Estimated by a model fitted to DFT

| crystal | method | remark | ideal work of separation [J m⁻²] |
|---|---|---|---|
| Fm-3m NdTe(100) on Pm-3m AuZn(110) | surrogate r2SCAN+rVV10 | - | 1.35 |
| Fe (110) on fluorite-structured PbF2 (111) | surrogate r2SCAN+rVV10 | this method failed a lab check: a work of adhesion's change between two substrates | 1.17 |
| tetragonal MnPt (001) grown on tetragonal RuO2 (100) | surrogate r2SCAN+rVV10 | - | 3.63 |
| Sn (100) on rock salt-structured VN (110) | surrogate r2SCAN+rVV10 | this method has passed no lab check, and failed one on pairs that react | 1.75 |
| Ce (001) on CuAl2-structured Ta2B (101) | surrogate r2SCAN+rVV10 | this method has passed no lab check, and failed one on pairs that react | 3.43 |
| Fdd2 Y3Ge5(010) on C2/m Sr2Ru3O10(100) | surrogate r2SCAN+rVV10 | - | 3.1 |
| monoclinic InTaO4 (11-1) grown on monoclinic TaON (111) | surrogate r2SCAN+rVV10 | - | 2.6 |
| W (110) [Im-3m] grown on rhombohedral LaAlO3 (10-14) | surrogate r2SCAN+rVV10 | this method failed a lab check: work of separation | 1.85 |
| tetragonal BaTiO3 (110) grown on cubic K2PdCl6 (110) | surrogate r2SCAN+rVV10 | - | 0.47 |
| Pm-3m Sr3SnO(100) on Pm-3n Mo3Si(100) | surrogate r2SCAN+rVV10 | - | 2.54 |
| cubic HoRh (100) grown on tetragonal Fe2B (001) | surrogate r2SCAN+rVV10 | - | 4.44 |
| tetragonal TaO2 (110) grown on trigonal SrZn2P2 (0001) | surrogate r2SCAN+rVV10 | this method failed a lab check: work of separation | 1.05 |
| rhombohedral Bi2Se3 (0001) grown on rhombohedral KDyS2 (0001) | surrogate r2SCAN+rVV10 | - | 0.29 |
| hexagonal TaB2 (10-12) grown on orthorhombic Ba2ZnBi2 (010) | surrogate r2SCAN+rVV10 | this method failed a lab check: work of separation | 1.56 |
| orthorhombic W2C (111) grown on tetragonal TaMoN (001) | surrogate r2SCAN+rVV10 | - | 3.03 |
| cubic LaSe (100) grown on trigonal MgBe2N2 (0001) | surrogate r2SCAN+rVV10 | this method failed a lab check: work of separation | 0.52 |